Pb$_7$Y$_6$SeF$_{30}$ (R$\bar{3}$, no. 148) was studied in ML-r²SCAN, where its distance to the next conduction band equals 0.1 eV.